# ML estimates for materials that may not exist (not simulated directly)

Cr2IrB2 (Cmcm), (010) surface by ML-r2SCAN meta-GGA -> adsorption energy of O by r2SCAN -0.3 eV